## CsNaNp2CdCl2O6 [P1]
ML-r²SCAN results
C13: 20 GPa

## intermetallic Ce4CdCaAl2 [P6_222]
ML-r²SCAN results
T_Debye: 228 K

## strontium silver hafnium selenide (Sr2Ag2HfSe5) [C2/m]
ML-r2SCAN+rVV10 results
estimated minimum direct band gap with spin-orbit coupling: 0.61 eV

## manganese yttrium ruthenium oxide (Mn3YRu2O9) [P6_3/mmc]
ML-r²SCAN results
phonon free energy at 100 K: 61.5 meV atom⁻¹